Surrogate-model predictions

A boron vacancy defect neighboring an interstitial chromium atom (Vac$_{\mathrm{B}}$–Cr$_{\mathrm{i}}$) in h-BN was studied in estimated DFT-HSE06, where its pairing energy (Vac$_{\mathrm{B}}$[−] + Cr$_{\mathrm{i}}$[2+] -> (Vac$_{\mathrm{B}}$–Cr$_{\mathrm{i}}$)[+], energy released on pairing) equals 5.72 eV.

In on Hf's site next to Mo on Hf's site in monoclinic HfO2 (P21/c) was studied in ML-DFT-HSE06, where its pairing energy (In$_{\mathrm{Hf}}$[−] + Mo$_{\mathrm{Hf}}$[0] -> (In$_{\mathrm{Hf}}$–Mo$_{\mathrm{Hf}}$)[−], energy released on pairing) equals 0.05 eV.

Within ML-predicted DFT-HSE06, C on O's site next to Sn on Al's site in alpha-Al2O3 (R-3c) is found to have a pairing energy (neutral pair from neutral constituents, energy released on pairing) of 3.95 eV.

Potassium substituting for gallium neighboring zirconium substituting for gallium (K$_{\mathrm{Ga}}$–Zr$_{\mathrm{Ga}}$) in monoclinic Ga$_2$O$_3$ was studied in estimated DFT-HSE06, where its pairing energy (K$_{\mathrm{Ga}}$[−] + Zr$_{\mathrm{Ga}}$[+] -> (K$_{\mathrm{Ga}}$–Zr$_{\mathrm{Ga}}$)[0], energy released on pairing) equals 0.6 eV.

Within estimated DFT-HSE06, tantalum substituting for zirconium neighboring zinc substituting for zirconium (Ta$_{\mathrm{Zr}}$–Zn$_{\mathrm{Zr}}$) in monoclinic ZrO$_2$ (P2$_1$/c) is found to have a pairing energy (neutral pair from neutral constituents, energy released on pairing) of 3.78 eV.

Calcium substituting for zirconium neighboring indium substituting for hafnium (Ca$_{\mathrm{Zr}}$–In$_{\mathrm{Hf}}$) in ordered Hf$_{0.5}$Zr$_{0.5}$O$_2$ (Pc) (ordered mixed crystal) was studied in ML-predicted DFT-HSE06, where its pairing energy (Ca$_{\mathrm{Zr}}$[2−] + In$_{\mathrm{Hf}}$[−] -> (Ca$_{\mathrm{Zr}}$–In$_{\mathrm{Hf}}$)[3−], energy released on pairing) equals -0.25 eV.

Within ML-estimated DFT-HSE06, an interstitial copper atom neighboring an interstitial nitrogen atom (Cu$_{\mathrm{i}}$–N$_{\mathrm{i}}$) in Si-I is found to have a pairing energy (neutral pair from neutral constituents, energy released on pairing) of 1.65 eV.

Within estimated DFT-HSE06, palladium substituting for carbon neighboring tin substituting for carbon (Pd$_{\mathrm{C}}$–Sn$_{\mathrm{C}}$) in 4H-SiC is found to have a pairing energy (Pd$_{\mathrm{C}}$[+] + Sn$_{\mathrm{C}}$[0] -> (Pd$_{\mathrm{C}}$–Sn$_{\mathrm{C}}$)[+], energy released on pairing) of 0.49 eV.

Interstitial H next to interstitial Mn in C (Fd-3m) was studied in ML-estimated DFT-HSE06, where its pairing energy (H$_{\mathrm{i}}$[0] + Mn$_{\mathrm{i}}$[2+] -> (H$_{\mathrm{i}}$–Mn$_{\mathrm{i}}$)[2+], energy released on pairing) equals 1.82 eV.

Iodine substituting for silicon neighboring a germanium vacancy defect (I$_{\mathrm{Si}}$–Vac$_{\mathrm{Ge}}$) in zincblende Si$_{0.5}$Ge$_{0.5}$ (ordered mixed crystal) was studied in ML-DFT-HSE06, where its pairing energy (p-type limit, E$_F$ = E$_v$, energy released on pairing) equals 2.24 eV.

Sulfur substituting for arsenic neighboring titanium substituting for gallium (S$_{\mathrm{As}}$–Ti$_{\mathrm{Ga}}$) in ZB GaAs was studied in ML-estimated DFT-HSE06, where its pairing energy (S$_{\mathrm{As}}$[+] + Ti$_{\mathrm{Ga}}$[+] -> (S$_{\mathrm{As}}$–Ti$_{\mathrm{Ga}}$)[2+], energy released on pairing) equals -0.37 eV.

An interstitial potassium atom neighboring an interstitial potassium atom (K$_{\mathrm{i}}$–K$_{\mathrm{i}}$) in alpha-quartz SiO$_2$ (P3$_2$21) was studied in ML-estimated DFT-HSE06, where its pairing energy (neutral pair from neutral constituents, energy released on pairing) equals 3.9 eV.

Potassium substituting for indium neighboring tantalum substituting for indium (K$_{\mathrm{In}}$–Ta$_{\mathrm{In}}$) in InGaZnO$_4$ (P2/m) (ordered mixed crystal) was studied in ML-estimated DFT-HSE06, where its pairing energy (K$_{\mathrm{In}}$[−] + Ta$_{\mathrm{In}}$[2+] -> (K$_{\mathrm{In}}$–Ta$_{\mathrm{In}}$)[+], energy released on pairing) equals 1 eV.